compound  symmetry  case  method  surface formation energy [J m-2]
Ce3Ti12MnN16  Immm  (011)-oriented surface  ML-DFT-r2SCAN  1.64